The numbers that follow are not calculations or measurements: all are machine-learned estimates of what the specified method would give. Some random noise has been added.

The short answer is that the ML-r2SCAN relaxed film-substrate work of separation for MoSi-terminated Mo$_{3}$Si(001) coated with Sn(100), with 9.5 atoms of H per square nanometre at the boundary (remark: not checked against measurements) is 0.3 J/m^2.
The ML-HSE06 data give the binding energy of the complex for neutral pair from neutral constituents (positive = bound) for a chlorine–magnesium defect pair (Cl_O–Mg_N) in sinoite (disilicon dinitride oxide) as 4.0 eV.
Method: ML-r2SCAN; property: segregation energy (final minus initial energy as the dopant leaves the semiconductor interior for the best interface site); structure: the Hf$_{3}$Ge$_{2}$ (U3Si2 type)/Ge(110) heterointerface hosting Sc at an interstitial site (remark: an idealized interface); value: -3.0 eV.
System: a vacancy of Ge next to interstitial Al in zinc-blende SiGe (F-43m, an ordered alloy); functional: ML-HSE06; pairing energy for neutral defects (energy cost of separating the pair): about 4.6 eV.
ML-HSE06 binding energy (positive if they attract) (between neutral defects) for W on Zn's site next to interstitial H in zinc-blende ZnS (F-43m): about 2.5 eV.
[ML-r2SCAN] The relaxed work of adhesion for an overlayer of In(101) on TaN-terminated Ta$_{2}$N(11$\bar{2}$1) with 1.2e15 Mn atoms per square centimetre at the buried interface (remark: not checked against measurements) is about 2.72 J/m^2.
If you need the binding energy (positive if they attract) (between neutral defects) for an interstitial vanadium atom neighboring an interstitial palladium atom in zinc-blende Si0.5Ge0.5 (an ordered alloy), ML-HSE06 gives 0.6 eV.
